# Predictions of a model fitted to DFT for real and hypothetical materials

According to ML-r2SCAN+U shifted to the HSE06 gap, strontium palladium rhodium oxide (Sr<sub>3</sub>PdRhO<sub>6</sub>) [R-3c] has a refractive index along the c axis at 589 nm of 2.16.